crystal & method & remark & result \\
\hline
orthorhombic NiSi (001) grown on monoclinic PbTi3O7 (100) & ML-r2SCAN+rVV10 & this method failed a lab check & interfacial work of separation 1.3 J/m2 \\
Hg0.5Zn0.0625Mg0.4375S0.4375Te0.5625/InAs on GaSb(110) & ML-HSE06+SOC & this method failed a lab check & valence band offset ΔEv (positive if lower in InAs) -0.4 eV \\